Neural-network predictions

Calculations on Zr₆Sc₁₂Zn₆Ga₂B [P-62m, #189] with ML-r²SCAN yield a best-axis ρλ of 20 ×10⁻¹⁶ Ω m².

Calculations on Ga₃GeN [Cmcm, #63] with ML-r²SCAN yield a best-axis ρλ of 15 ×10⁻¹⁶ Ω m².

Calculations on ReTaC [P3m1, #156] with ML-r²SCAN yield a best-axis ρλ of 9 ×10⁻¹⁶ Ω m².

With ML-r²SCAN, we obtain for Pr₁₂N₇F₂ [C2/m, #12] a best-axis ρλ of 24 ×10⁻¹⁶ Ω m².

With ML-r²SCAN, we obtain for Ru₂GaC [Cmcm, #63] a best-axis ρλ of 10 ×10⁻¹⁶ Ω m².

With ML-r²SCAN, we obtain for HfNb6Mo5 [Cmmm] a best-axis ρλ of 6.8 ×10⁻¹⁶ Ω m².

Calculations on Zr₂N [P-3m1, #164] with ML-r²SCAN yield a best-axis ρλ of 13 ×10⁻¹⁶ Ω m².

With ML-r²SCAN, we obtain for HfPt₅ [Cmmm, #65] a best-axis ρλ of 10 ×10⁻¹⁶ Ω m².

With ML-r²SCAN, we obtain for SrMg2Cu4 [I4/mmm] a best-axis ρλ of 12 ×10⁻¹⁶ Ω m².

With ML-r²SCAN, we obtain for ZnNiAl [Imma, #74] a best-axis ρλ of 10 ×10⁻¹⁶ Ω m².

With ML-r²SCAN, we obtain for EuMn₄V₂Ge₆Ru₂ [P-6m2, #187] a best-axis ρλ of 22 ×10⁻¹⁶ Ω m².

With ML-r²SCAN, we obtain for Mo₁₂IrCu₃ [Pmmm, #47] a best-axis ρλ of 11 ×10⁻¹⁶ Ω m².

With ML-r²SCAN, we obtain for Ti₅SbZn₆ [Immm, #71] a best-axis ρλ of 16 ×10⁻¹⁶ Ω m².

With ML-r²SCAN, we obtain for Sc6PTe3O2 [C2/m] a best-axis ρλ of 20 ×10⁻¹⁶ Ω m².

With ML-r²SCAN, we obtain for Y₃Mg₃Fe₂B [P-62m, #189] a best-axis ρλ of 19 ×10⁻¹⁶ Ω m².

With ML-r²SCAN, we obtain for CaYSi₄ [I-4m2, #119] a best-axis ρλ of 16 ×10⁻¹⁶ Ω m².

Calculations on BaCa₂LaCo [P4/mmm, #123] with ML-r²SCAN yield a best-axis ρλ of 29 ×10⁻¹⁶ Ω m².

Calculations on Ca₃Mg₇Ga₃Ag [Ama2, #40] with ML-r²SCAN yield a best-axis ρλ of 16 ×10⁻¹⁶ Ω m².

Calculations on V₄CuSnC₂ [P-6m2, #187] with ML-r²SCAN yield a best-axis ρλ of 14 ×10⁻¹⁶ Ω m².

With ML-r²SCAN, we obtain for PrTaNi [P4/nmm, #129] a best-axis ρλ of 11 ×10⁻¹⁶ Ω m².

Calculations on MgTi₆Al₄Zn₅Ga₂ [P-4m2, #115] with ML-r²SCAN yield a best-axis ρλ of 18 ×10⁻¹⁶ Ω m².

With ML-r²SCAN, we obtain for Pt₅Sn [C2/m, #12] a best-axis ρλ of 10 ×10⁻¹⁶ Ω m².

Calculations on BaYAl [Cmcm, #63] with ML-r²SCAN+rVV10 yield a best-axis ρλ of 25 ×10⁻¹⁶ Ω m².

With ML-r²SCAN, we obtain for EuOsSi₂ [P2₁/m, #11] a best-axis ρλ of 21 ×10⁻¹⁶ Ω m².